Estimated by a model fitted to DFT

At the ML-HSE06 hybrid DFT level, a Cr interstitial defect next to a Zn-for-C substitution in 3C-SiC (F4̄3m, #216) shows an Eb (> 0 is attractive) for Zn_C× + Crᵢ•• ⇌ (Zn_C-Crᵢ)•• of 2.34 eV.

According to surrogate HSE06 hybrid DFT, F on O's site next to interstitial C in α-Al2O3 (R-3c) has an Eb (> 0 is attractive) for neutral defects of 3.99 eV.

At the ML-estimated HSE06 hybrid DFT level, a Fe interstitial defect next to a Sc-for-Zn substitution in O1 Zn1 shows an Eb (> 0 is attractive) for Sc_Zn• + Feᵢ× ⇌ (Sc_Zn-Feᵢ)• of 0.06 eV.

According to ML-estimated HSE06 hybrid DFT, a native O interstitial next to a Re-for-Si substitution in α-quartz SiO₂ (P3₂21, #154) has an Eb (> 0 is attractive) for EF at midgap of 3.43 eV.

At the ML-estimated HSE06 hybrid DFT level, a Cr interstitial defect next to a Mg-for-Ga substitution in Ga1 N1 shows an Eb (> 0 is attractive) for Mg_Ga′ + Crᵢ••• ⇌ (Mg_Ga-Crᵢ)•• of 1.98 eV.

According to ML-predicted HSE06 hybrid DFT, P on Ga's site next to interstitial Mn in β-Ga2O3 (C2/m) has an Eb (> 0 is attractive) for P_Ga•• + Mnᵢ••• ⇌ (P_Ga-Mnᵢ)••••• of -1.5 eV.

According to surrogate HSE06 hybrid DFT, Ca on Al's site next to interstitial Cl in wurtzite AlN (P63mc) has an Eb (> 0 is attractive) for EF at the CBM of 0.15 eV.

At the ML-predicted HSE06 hybrid DFT level, the Ag–vacancy pair in Si shows an Eb (> 0 is attractive) for Ag_Si′ + V_Si′ ⇌ (Ag_Si-V_Si)′′ of 3.02 eV.

According to estimated HSE06 hybrid DFT, a Re-for-Ga substitution next to a C-for-As substitution in As1 Ga1 has an Eb (> 0 is attractive) for C_As′ + Re_Ga•• ⇌ (C_As-Re_Ga)• of 0.61 eV.

According to surrogate HSE06 hybrid DFT, a Zn-for-Hf substitution next to a Ti-for-Hf substitution in ordered Hf₀.₅Zr₀.₅O₂ (Pc, #7) (atomically ordered alloy) has an Eb (> 0 is attractive) for Ti_Hf′′ + Zn_Hf′′ ⇌ (Ti_Hf-Zn_Hf)′′′′ of -0.44 eV.

At the ML-HSE06 hybrid DFT level, a La-for-Sr substitution next to an In-for-Sr substitution in tetragonal SrTiO₃ (I4/mcm, #140) shows an Eb (> 0 is attractive) for In_Sr• + La_Sr• ⇌ (In_Sr-La_Sr)•• of -0.12 eV.

According to ML-predicted HSE06 hybrid DFT, a Cr interstitial defect next to a F-for-O substitution in m-HfO₂ has an Eb (> 0 is attractive) for F_O• + Crᵢ′′ ⇌ (F_O-Crᵢ)′ of 0.98 eV.

According to ML-estimated HSE06 hybrid DFT, Si on Hf's site next to Sr on Si's site in HfSiO4 (I41/amd) has an Eb (> 0 is attractive) for neutral defects of 2.04 eV.

According to surrogate HSE06 hybrid DFT, a F-for-S substitution next to a Ba-for-Mo substitution in 2H-MoS₂ (P6₃/mmc, #194) has an Eb (> 0 is attractive) for neutral defects of 2.24 eV.

At the ML-HSE06 hybrid DFT level, a Cl interstitial defect next to a F-for-O substitution in hexagonal GeO₂ shows an Eb (> 0 is attractive) for EF at midgap of 1.04 eV.

According to ML-predicted HSE06 hybrid DFT, an O interstitial defect next to a S-for-P substitution in Ga1 P1 has an Eb (> 0 is attractive) for EF at midgap of 0.16 eV.

At the ML-predicted HSE06 hybrid DFT level, a Fe interstitial defect next to an Y-for-Si substitution in β-Si₃N₄ shows an Eb (> 0 is attractive) for neutral defects of 3.38 eV.

According to surrogate HSE06 hybrid DFT, a Cr interstitial defect next to a Hf-for-In substitution in c-In₂O₃ has an Eb (> 0 is attractive) for Hf_In• + Crᵢ× ⇌ (Hf_In-Crᵢ)• of 0.11 eV.

At the surrogate HSE06 hybrid DFT level, a S-for-O substitution next to a Be-for-Zr substitution in monoclinic ZrO₂ shows an Eb (> 0 is attractive) for EF at the CBM of 1.42 eV.

According to ML-HSE06 hybrid DFT, a Mg-for-Ti substitution next to an In-for-Ti substitution in anatase (TiO₂) has an Eb (> 0 is attractive) for neutral defects of 0.45 eV.

According to surrogate HSE06 hybrid DFT, Br on Te's site next to I on Te's site in zinc-blende CdTe (F-43m) has an Eb (> 0 is attractive) for Br_Te• + I_Te• + 2 e⁻ ⇌ (Br_Te-I_Te)× of -0.07 eV.

According to ML-estimated HSE06 hybrid DFT, a Co interstitial defect next to a Ga-for-Sn substitution in rutile SnO₂ (P4₂/mnm, #136) has an Eb (> 0 is attractive) for Ga_Sn′ + Coᵢ•• ⇌ (Ga_Sn-Coᵢ)• of 1.39 eV.

According to ML-estimated HSE06 hybrid DFT, a Cl interstitial defect next to a Te-for-As substitution in CuAu-I ordered In₀.₅Ga₀.₅As (atomically ordered alloy) has an Eb (> 0 is attractive) for Te_As• + Clᵢ′ ⇌ (Te_As-Clᵢ)× of 0.45 eV.

According to ML-HSE06 hybrid DFT, Al on C's site next to interstitial O in C (Fd-3m) has an Eb (> 0 is attractive) for EF at midgap of 0.91 eV.